1. amorphous Co87Zr7Lu6 oxide: ML-r²SCAN with HSE06's shift (remark: a learned potential made the glass; this method failed a lab check) predicted Tauc gap 3.8 eV